Within ML-r2SCAN+rVV10, amorphous 61.7Nb2O5–26.1SiO2–12.2La2O3 (mol%) (remark: a learned potential made the glass) is found to have a Young's modulus of 67 GPa.
As2LaP2 (Pa-3) was studied in ML-r2SCAN+rVV10, where its shear modulus equals 22.9 GPa.
SrLa2NiTe5 (Pnma) (temperature: 300) was studied in ML-r2SCAN+rVV10, where its direction-averaged phonon thermal conductivity of the isotopically pure crystal at 300 K from the Boltzmann transport equation with r2SCAN equals 0.64 W m-1 K-1.
Within ML-DFT-r2SCAN, Li12Ni5Si12 (I-43m) is found to have a predicted electronic band gap of 0.00 eV.
A dilute Zr solute in Sn (I41/amd) was studied in ML-DFT-r2SCAN, where its enthalpy of solution from the pure element equals 0.24 eV.
Within ML-DFT-HSE06, H8O9Ta2 (P-1) is found to have an electronic dielectric constant of 2.91.
Within ML-DFT-r2SCAN, TaPt3 on a BeTe(110) substrate is found to have an interfacial energy of 1.21 J m-2.
Within ML-r2SCAN with HSE06 band edges, O-site N in O6ScY3 (R-3) (remark: further charges may be stable) is found to have a transition level ε(-/0) measured from the VBM of 2.38 eV.
A neutral Ba vacancy in BaBeBi (P-6m2) (Ba-rich) was studied in ML-DFT-r2SCAN, where its defect formation enthalpy ΔH_f equals 2.29 eV.
Within ML-r2SCAN+rVV10, AgCs4F12Fe2Na (Pnnm) is found to have an E_form of -2.79 eV/atom.
PdW2O7 (P21/c) (at 300 K) was studied in ML-DFT-r2SCAN, where its isotope-pure lattice thermal conductivity (LTC) equals 4.6 W m-1 K-1.
A (001)-oriented surface of AsKRaS4 (P21/m) was studied in ML-r2SCAN+rVV10, where its surface energy per unit area equals 0.28 J m-2.